Estimated by a model fitted to DFT

Ti5Te4(100) (I4/m) grown on PbS(110) (Fm-3m); estimated r²SCAN+rVV10 (remark: this method failed a lab check: work of separation); work of separation: 0.41 J/m^2
HoHg(111) (Pm-3m) grown on LaGa2(0001) (P6/mmm); estimated r²SCAN+rVV10; work of separation: 2.44 J/m^2
Li2CN2(101) (I4/mmm) grown on CaHCl(001) (P4/nmm); estimated r²SCAN+rVV10; work of separation: 0.23 J/m^2
NiGe(101) (Pnma) grown on Bi3Se4(0001) (R-3m); estimated r²SCAN+rVV10; work of separation: 1.35 J/m^2
SrF2(110) (Fm-3m) grown on BaCu4S3(011) (Cmcm); estimated r²SCAN+rVV10; work of separation: 0.44 J/m^2
P63/mmc Ti3Al(10-10) on Fm-3m GdSb(100); estimated r²SCAN+rVV10; work of separation: 2.62 J/m^2
CuZn(110)/calcium hexaboride-type YB6(111) interface; estimated r²SCAN+rVV10 (remark: this method has passed no lab check, and failed one on pairs that react); work of separation: 1.76 J/m^2
Fm-3m PtIn2(111) on P63mc ZnS(0001)A; estimated r²SCAN+rVV10 (remark: this method failed a lab check: work of separation); work of separation: 0.9 J/m^2
La2O3(01-11) (P-3m1) grown on BaTe3(100) (P-421m); estimated r²SCAN+rVV10; work of separation: 0.42 J/m^2
Nb4O5(100) (P42/nmc) grown on CaF2(110) (Fm-3m); estimated r²SCAN+rVV10 (remark: this method failed a lab check: work of separation); work of separation: 1.27 J/m^2
I-42d ZnSnP2(100) on I4/mmm Sr2ZnN2(001); estimated r²SCAN+rVV10; work of separation: 0.89 J/m^2
Ag3PO4(100) (P-43n) grown on BaO2(001) (I4/mmm); estimated r²SCAN+rVV10; work of separation: 0.64 J/m^2